Approximate values: calculated results with some random noise added.

Entry for As_Ge on the film side of the a-Ti0.50(Si,Ge)0.50/Si0.5Ge0.5 contact (sample 4, site 6, neighbors: 7 Ti + 1 Ge + 1 Si): approximate HSE06 (VASP, unrelaxed, k points: 2) n-SBH change = -0.09 eV.
For the charge-state transition level (0/−) referenced to the VBM for the Al-vacancy pair (Al_Y–V_Y) in cubic O3Y2 (Ia-3, No. 206) (remark: the host may rearrange around Al_Y–v_Y(0); the host may rearrange around Al_Y–v_Y(-1)), the approximate HSE06 value is about 1.47 eV.
We report the approximate HSE06 energy to transfer the dopant from the Si0.5Ge0.5 interior to the interface for the Si0.5Ge0.5/Si(001) heterojunction with Bi on an interfacial Ge or Si site (1.69×10¹⁴ per cm²) (remark: the alloy is an ordered stand-in) as -0.09 eV.
The approximate r2SCAN value of the formation energy of a vacancy for vanadium migration by the vacancy mechanism in Ti (P63/mmc, hcp, on Ti's site, paired with a vacancy of Ti) (remark: The search reached its limit of time before it had tried every likely hop, so a lower path is likelier than usual) is about 2.34 eV.
With approximate r2SCAN, the binding energy of the solute-vacancy pair (positive when bound) for vacancy-mediated Cr diffusion on the Rh sublattice in Rh is -0.12 eV.
What does approximate r2SCAN give for the charge-state transition level (+/0) referenced to the VBM of the As-Si pair (As_B–Si_B) in cubic AsB (F-43m, No. 216)? about 1.8 eV.
Within approximate HSE06, the segregation energy relative to bulk germanium for substitutional Pb on Ge or Si sites at the Ge/Si(111) interface (1.95×10¹⁴ per cm²) comes to about -0.2 eV.
In approximate PBE0, the charge-state transition level (0/−) referenced to the VBM associated with a Ti substitutional on Si (Ti_Si) in beta-N4Si3 is about 3.95 eV.
For the ΔE_seg per defect of the Ru (21-30) grain boundary with O at interstitial site 1, approximate r2SCAN (Ansatz, on a learned potential's structure, mesh ang: 32) yields -2.3 eV.
